Machine-learning estimates, not calculations

ML-HSE06 run on monoclinic ZrO2 (P21/c), complex of a vacancy left by a missing Zr atom and substitutional Sn on the Zr site at nearest-neighbour separation finished: energy gain upon Sn_Zr(0) + v_Zr(-2) → Sn_Zr–v_Zr(-2) = 0.32 eV
estimated HSE06 run on wurtzite GaN (P63mc), interstitial Ga beside a Li atom occupying a Ga site finished: binding energy when E_F lies at the valence band's top = 3.77 eV
ML-estimated HSE06 run on zinc-blende SiGe (F-43m), F on Si's site next to Pt on Ge's site, an ordered alloy finished: energy lowering upon pairing, F_Si(+1) + Pt_Ge(-1) → F_Si–Pt_Ge(0) = 1.81 eV
ML-predicted HSE06 run on zinc-blende GaSb, Na_i defect as a nearest neighbour of the Br_Sb substitutional defect finished: Fermi-level-dependent binding energy at the conduction band's bottom = 0.42 eV
ML-HSE06 run on Hf0.5Zr0.5O2 in hafnia's polar orthorhombic form, with Hf and Zr in alternate (001) planes, complex of La at a Zr site and a Be interstitial finished: binding energy (positive if they attract) (between neutral defects) = 3.56 eV
surrogate HSE06 run on cubic BAs (F-43m), Al on B's site next to interstitial Cr finished: binding energy (positive if they attract) (between neutral defects) = 0.18 eV
ML-HSE06 run on rutile TiO2 (P42/mnm), first-neighbour pair formed by La substituting for Ti and Ca on the Ti sublattice finished: binding energy for Ca_Ti(0) + La_Ti(-1) → Ca_Ti–La_Ti(-1) = 0.36 eV
ML-HSE06 run on zircon-type ZrSiO4, Ge on the Zr sublattice in the first coordination shell of substitutional W on the Zr site finished: fixed-charge binding energy for Ge_Zr(-2) + W_Zr(0) → Ge_Zr–W_Zr(-2) = 0.21 eV
ML-HSE06 run on orthorhombic Si2N2O, Cd on Si's site next to interstitial C finished: reaction energy gain for Cd_Si(-1) + C_i(+1) → Cd_Si–C_i(0) = 2.69 eV
ML-predicted HSE06 run on germanium, complex of Al substituting for Ge and a N atom at an interstitial site finished: binding energy at E_F = the valence band's top = 1.06 eV
estimated HSE06 run on monoclinic HfO2, one Sn atom in place of a host Hf atom paired with one N atom in an interstitial position at nearest-neighbour distance finished: binding energy at E_F = the host's own trapped hole's level = 0.5 eV
ML-estimated HSE06 run on monoclinic Ga2O3, Ge_Ga-Cu_i pair finished: binding energy at E_F = the host's own trapped hole's level = -0.79 eV
ML-estimated HSE06 run on diamond cubic Si (Fd-3m), Ag on Si's site next to Se on Si's site finished: binding energy (positive if they attract) (Ag_Si(-1) + Se_Si(+1) → Ag_Si–Se_Si(0)) = 2.13 eV
ML-HSE06 run on zinc-blende GaAs, Se on the As sublattice directly beside Si occupying one As site finished: binding energy (positive if they attract) (Fermi level at mid-gap) = 0.28 eV
ML-predicted HSE06 run on rock-salt MgO, N at an O site paired with P in place of one Mg atom finished: association energy for N_O(-1) + P_Mg(+3) → N_O–P_Mg(+2) = 3.45 eV
ML-predicted HSE06 run on bulk 2H-WSe2, Ga on Se's site next to Te on Se's site finished: binding energy for E_F pinned at the valence band's top = 0.2 eV